Estimates, from a fitted model

# ML-estimated Debye temperature [kelvin]
Ba0.85As12Ir3.94Rh0.06 = 309
P0.1As0.9 = 250
Si(SeO3)2 = 392
tetragonal DyBiSSeO (#129) = 214
GdNiSi4 = 461
tetragonal LaBaGd3 (#107) = 138
As2CaTl = 207
cubic RhSiMn3 (#198) = 477
Ni0.3Pd0.7 = 317
SrGeP = 301
Er0.6Mg0.4 = 207
CeW2Pt2C = 256
La4Pd3Te16 = 182
LaGeRh = 231
CuSbTe = 197
tetragonal Nd2Bi (#139) = 189
YbPtSi3 = 327
DyB2Os3 = 347
cubic RhTaTiV (#229) = 327
tetragonal NaAl2Zn2 (#139) = 343
Ce2Re3Sb5 = 229
Ba2In3(AsO)2 = 219
Mg0.85Hg0.15S = 351
HfTa3Al2Mo = 317